Machine-learning estimates, not calculations

Within ML-r²SCAN+rVV10, P42/n Zr3Ge(100) on P6/mmm ThNi2(10-10) is found to have a work of separation W_sep of 4.59 J/m2.
P-62m Pt2Ge(10-10) on P63/mmc Zr3Al3C5(0001) was studied in ML-r²SCAN+rVV10, where its work of separation W_sep equals 3.39 J/m2.
Within ML-r²SCAN+rVV10, Pm-3m NiAl (110) on a Cmcm YSi (111) substrate is found to have a work of separation W_sep of 2.3 J/m2.
Within ML-r²SCAN+rVV10, Pm-3m ScAl3 (100) on a F-43m GaAs (110) substrate (remark: this method failed a lab check: work of separation) is found to have a work of separation W_sep of 1.44 J/m2.
Fm-3m LaMg3 (100) on a P42/nmc HfO2 (001) substrate was studied in ML-r²SCAN+rVV10 (remark: this method failed a lab check: work of separation), where its work of separation W_sep equals 1.69 J/m2.
Within ML-r²SCAN+rVV10, P213 ZrOS (100) on a F-43m BN (100) substrate is found to have a work of separation W_sep of 2.17 J/m2.
Within ML-r²SCAN+rVV10, Al (001) on top of WO2 (100) (remark: this method has passed no lab check, and failed one on pairs that react) is found to have a work of separation W_sep of 2.08 J/m2.
Fm-3m Ca(111) on P-62m Pd2Si(0001) was studied in ML-r²SCAN+rVV10, where its work of separation W_sep equals 2.95 J/m2.
Fd-3m Si (100) on a Pna21 CdP2 (110) substrate was studied in ML-r²SCAN+rVV10, where its work of separation W_sep equals 1.48 J/m2.
RuAl (110) on top of corundum-type Al2O3 (01−12) was studied in ML-r²SCAN+rVV10 (remark: this method failed a lab check: a work of adhesion's change between two substrates), where its work of separation W_sep equals 1.5 J/m2.
Pm-3m MgPd (111) on a P63/mmc Re (10-10) substrate was studied in ML-r²SCAN+rVV10, where its work of separation W_sep equals 3.32 J/m2.
Within ML-r²SCAN+rVV10, F-43m BeSe(110) on Fm-3m Rb2PbCl6(110) is found to have a work of separation W_sep of 0.39 J/m2.
Within ML-r²SCAN+rVV10, P-6m2 TaN (11-20) on a Fm-3m Ag (100) substrate is found to have a work of separation W_sep of 2.47 J/m2.
P63/mmc GaSe (0001) on a Fm-3m Rb2O (111) substrate was studied in ML-r²SCAN+rVV10, where its work of separation W_sep equals 0.3 J/m2.
Within ML-r²SCAN+rVV10, Fd-3m LuRh2 (100) on an Im-3m Mo (100) substrate is found to have a work of separation W_sep of 4.82 J/m2.
Pnnm CuSe2 (010) on a Fm-3m TiC (100) substrate was studied in ML-r²SCAN+rVV10, where its work of separation W_sep equals 0.99 J/m2.